# ML estimates for known or invented materials

compound  symmetry  method  estimated E_gap [eV]
CaZn7Sn16O40  Fmm2  ML-hybrid DFT (HSE06)  2.80
Mn2GeS4  Pnma  ML-hybrid DFT (HSE06)  2.14